Estimates, from a fitted model

Table. ML-estimated electron work function [eV].
Ag3 Si1, 4.5
Yb₁.₈₅Ba₀.₁₅SnGe₂, 3.5
Se₀.₈S₀.₂Pt₃, 5.2
Mn1 Pb1 Se2 (space group Pnma, #62), 4.5
O2 Sn1 Zn1 (space group R3̄m, #166), 4.8
Sr₀.₁La₀.₉B₆, 2.6
Hf3 Si1, 3.6
Sr0.65La0.35B6, 2.6